Output of a DFT surrogate for real and hypothetical materials (not simulated directly)

ML-hybrid DFT (HSE06) run on cubic Na₁₂Ta₃SbO₁₆ (space group I4̄3m) finished: electronic permittivity = 2.93
ML-DFT (r2SCAN) run on cubic perovskite NaMgH₃ finished: electronic permittivity = 3.37
ML-r²SCAN+U and HSE06 run on Zn3NiWF12 (space group Pm) finished: electronic permittivity = 2.34
ML-HSE06, on the structure from r²SCAN run on tetragonal Ba₆FeIrI₄O₈ (space group P4̄2₁c) finished: electronic permittivity = 4.27
ML-hybrid DFT (HSE06) run on Ba3ZnPdO6 (space group R-3c) finished: electronic permittivity = 4.51
ML-hybrid DFT (HSE06) run on tetragonal SrCdAsF (space group P4/nmm) finished: electronic permittivity = 6.88
ML-DFT (r2SCAN) run on YPO4 (space group P21) finished: electronic permittivity by r2SCAN = 3.12
ML-r²SCAN+U and HSE06 run on orthorhombic AgMnF₄·H₂O (space group Pnma) finished: electronic permittivity = 2.75
ML-hybrid DFT (HSE06) run on Na8TiP4 (space group Fd-3m) finished: electronic permittivity = 5.38
ML-hybrid DFT (HSE06) run on tetragonal Sr₂Zn₂OSe₂F₂ (space group I4/mmm) finished: electronic permittivity = 4.46
ML-r²SCAN and r²SCAN+rVV10 run on trigonal ordered Mg₀.₇₅Zn₀.₁₂₅Hg₀.₁₂₅Te₀.₁₂₅Se₀.₃₇₅S₀.₅ (space group P321) finished: electronic permittivity = 5.07
ML-r²SCAN and HSE06 run on monoclinic RbLi₃BiC₃O₆ (space group C2/c) finished: electronic permittivity = 3.11
ML-DFT (r2SCAN) run on rhombohedral Ca₄N₂S (space group R3m) finished: electronic permittivity by r2SCAN = 5.41
ML-hybrid DFT (HSE06) run on FrK(ClO4)2 (space group R-3m) finished: electronic permittivity = 2.17
ML-DFT (r2SCAN) run on monoclinic NaMgPSO₃·9H₂O (space group P2₁) finished: electronic permittivity = 2.30
ML-DFT (r2SCAN) run on rhombohedral SnNb(PO₄)₃ (space group R3c) finished: electronic permittivity by r2SCAN = 2.96
ML-DFT (r2SCAN) run on trigonal HgMoAs₂Se₂ (space group P3m1) finished: electronic permittivity by r2SCAN = 14.3
ML-hybrid DFT (HSE06) run on monoclinic CaPbSiO₅ (space group C2/c) finished: electronic permittivity = 3.61
ML-DFT (r2SCAN) run on orthorhombic Cs₂CdO₂ (space group Pbcn) finished: electronic permittivity = 3.74
ML-DFT (r2SCAN) run on rhombohedral MoSrF₆ (space group R3̄) finished: electronic permittivity by r2SCAN = 2.19
ML-r²SCAN+U and HSE06 run on SrMnSb4S4O5 (space group P21/c) finished: electronic permittivity = 5.66
ML-hybrid DFT (HSE06) run on orthorhombic SrIn₂Te₂Se₂ (space group Cccm) finished: electronic permittivity = 6.78
ML-r²SCAN and HSE06 run on Fr2RbLuF6 (space group Fm-3m) finished: electronic permittivity = 2.16
ML-DFT (r2SCAN) run on PbGe12Si11O48 (space group C2) finished: electronic permittivity by r2SCAN = 2.68
ML-DFT (r2SCAN) run on triclinic Lu₆Sc₅AlO₁₈ (space group P1̄) finished: electronic permittivity by r2SCAN = 4.14
ML-r²SCANh run on TbTiVN4 (space group P212121) finished: electronic permittivity = 8.5
ML-DFT (r2SCAN) run on TmVO4 (space group C2/c) finished: electronic permittivity = 4.59
ML-hybrid DFT (HSE06) run on monoclinic BaAcBS₄ (space group P2₁/m) finished: electronic permittivity = 5.10
ML-hybrid DFT (HSE06) run on monoclinic CaFeZr₂O₆ (space group C2/c) finished: electronic permittivity = 3.86
ML-hybrid DFT (HSE06) run on monoclinic Ni₂V₄O₉ (space group C2/c) finished: electronic permittivity = 6.79
ML-r²SCAN and HSE06 run on monoclinic Cu₃ZrO₂(PO₄)₂ (space group P2₁/m) finished: electronic permittivity = 3.46
ML-r²SCAN and r²SCAN+rVV10 run on MoP2O8 (space group P21212) finished: electronic permittivity = 3.05